pyrochlore gadolinium stannate, at 300 K / ML-r²SCAN+U / lattice contribution to thermal conductivity in the isotopically pure limit: 4 W/mK
CaHfO3 (space group P1), neutral Ca vacancy, Ca-rich / ML-DFT-r2SCAN / defect formation energy: 9.6 eV
orthorhombic Pt$_{3}$Ga$_{5}$Si (space group Ccce) / ML-DFT-r2SCAN / heat of formation: -0.6 eV per atom
BaIr5B3 (space group Fmmm) / ML-DFT-HSE06 / predicted band-gap energy: 0.0 eV